# Neural-network predictions for known or invented materials (not first-principles results)

Mg2RuCl6 (Fm-3m), neutral missing Ru atom (v(Ru)), Ru-rich / ML-r²SCAN / formation energy: 0.51 eV
Li4Cd2As2Te (P-3m1), neutral missing Te atom (v(Te)), Te-rich / ML-r²SCAN / formation energy: 3.73 eV
LaCuGa (P-62m), neutral missing Ga atom (v(Ga)), Ga-rich / ML-r²SCAN / formation energy: 1.69 eV
Cr2Pd3Pt3 (Pmmm), neutral missing Cr atom (v(Cr)), Cr-rich / ML-r²SCAN / formation energy: 1.72 eV
Cu4O5S (Pmmn), neutral Cu vacancy, Cu-rich / ML-r²SCAN / formation energy: 0.28 eV
Li2Se2S (C2/m), neutral Li vacancy, Li-rich / ML-r2SCAN+rVV10 / formation energy: 3.00 eV
LaSrMgSn (F-43m), neutral La vacancy, La-rich / ML-r²SCAN / formation energy: 1.10 eV
SrCO3 (C2/m), neutral missing O atom (v(O)), O-rich / ML-r²SCAN / formation energy: 4.47 eV
N (P63/mmc), neutral N vacancy, N-rich / ML-r2SCAN+rVV10 / formation energy: 2.13 eV
Mo6ZnSi (Pm-3), neutral missing Zn atom (v(Zn)), Zn-rich / ML-r²SCAN / formation energy: 2.80 eV
C6H6O4 (P2_1/m), neutral missing O atom (v(O)), O-rich / ML-r²SCAN / formation energy: 2.76 eV
SiGeB2Se5 (Cm), neutral missing B atom (v(B)), B-rich / ML-r2SCAN+rVV10 / formation energy: 1.06 eV